Estimates from a network trained on simulations for real and hypothetical materials (not calculations):

Calculations on Ca8Pu8Ag2IrPtAu2 in C2/m with ML-DFT-r2SCAN yield a free-carrier plasma frequency of 1.3 eV. With ML-DFT-r2SCAN, we obtain for ordered Cr2Sn0.5Ge0.5S4 in C2/m a free-carrier plasma frequency of 1.3 eV. Calculations on MgZr2Cu in P4/mmm with ML-DFT-r2SCAN yield a free-carrier plasma frequency of 3.4 eV. With ML-DFT-r2SCAN, we obtain for Ta2Rh6P in Fm-3m a free-carrier plasma frequency of 3.0 eV. With ML-DFT-r2SCAN, we obtain for TaRu2Zn in P4/mmm a free-carrier plasma frequency of 4.7 eV. Calculations on Co3Pt2ScO9 in P-3m1 with ML-DFT-r2SCAN yield a free-carrier plasma frequency of 1.5 eV. Calculations on CoRh5Al4 in P4/mmm with ML-DFT-r2SCAN yield a free-carrier plasma frequency of 3.8 eV. With ML-DFT-r2SCAN, we obtain for CaLi2Pt3 in P6/mmm a free-carrier plasma frequency of 5.0 eV. With ML-DFT-r2SCAN, we obtain for V9W5Se24 in I-4m2 a free-carrier plasma frequency of 0.5 eV. Calculations on Y3Np2Se7 in Cm with ML-DFT-r2SCAN yield a free-carrier plasma frequency of 1.2 eV. Calculations on SrCaSc2Ga in I4mm with ML-DFT-r2SCAN yield a free-carrier plasma frequency of 1.7 eV. With ML-DFT-r2SCAN, we obtain for Sr4BeB3Rh12 in Pm-3m a free-carrier plasma frequency of 4.0 eV. Calculations on Mn5Ga6 in C2/m with ML-r2SCAN, from the Fermi surface yield an average unscreened plasma frequency of 2.7 eV. Calculations on Y5Ag4Ga4 in I4/m with ML-DFT-r2SCAN yield a free-carrier plasma frequency of 2.7 eV. With ML-DFT-r2SCAN, we obtain for Eu6Mg2PRu2Au2 in Cm a free-carrier plasma frequency of 1.7 eV. Calculations on Ba7Sr8Sn4Au2 in P2/m with ML-DFT-r2SCAN yield a free-carrier plasma frequency of 1.1 eV.